Neural-network predictions (not first-principles results)

formula	space group	method	hole density of states mass [m_e]
CdIn2Se2S2	C2	ML-r2SCAN+rVV10	1.39
monoclinic NbSbO4	P21	ML-DFT-r2SCAN	3.66
triclinic KLi3GeO4	P-1	ML-DFT-r2SCAN	8.2
orthorhombic BaGaF5	P212121	ML-DFT-r2SCAN	16.6
hexagonal BaYO(BO3)	P-62m	ML-DFT-r2SCAN	3.55
tetragonal SnTiO4	I41md	ML-DFT-r2SCAN	1.60
Ca2GaAgGe2S8	P-1	ML-DFT-r2SCAN	2.66
cubic Sr6Ge2NF	Fm-3m	ML-r2SCAN+rVV10	0.41
CaVSi4O11	Pna21	ML-r2SCAN+U	14.9
monoclinic Ni5SiO7	C2/m	ML-r2SCAN+U	4.1
rhombohedral RbK2LaF6	R3	ML-DFT-r2SCAN	33.6
cubic CuBi5S8	F-43m	ML-DFT-r2SCAN	7.7
orthorhombic Pr2TiO5	Pnma	ML-DFT-r2SCAN	6.2
orthorhombic Cd4P4N3O9	Amm2	ML-DFT-r2SCAN	2.58
NaBaAlS3	Pnma	ML-DFT-r2SCAN	2.25
monoclinic Sr3O2I2	C2/m	ML-r2SCAN+rVV10	11.5
monoclinic Rb3BiSb2S6	C2/m	ML-r2SCAN+rVV10	4.1
tetragonal BaSrIn2Se5	I4/mcm	ML-DFT-r2SCAN	1.33
PbSr2CaSe4	P1	ML-r2SCAN+rVV10	1.29
monoclinic C9H10F6O5	P21	ML-r2SCAN+rVV10	13.3
hexagonal Pb5V3O13	P63/m	ML-DFT-r2SCAN	6.4
hexagonal La2C3O9	P63/m	ML-DFT-r2SCAN	7.0
rhombohedral Cs2BeGeBr6	R3	ML-r2SCAN+rVV10	5.3
Ag2BiGeO5	Pbca	ML-r2SCAN+rVV10	6.8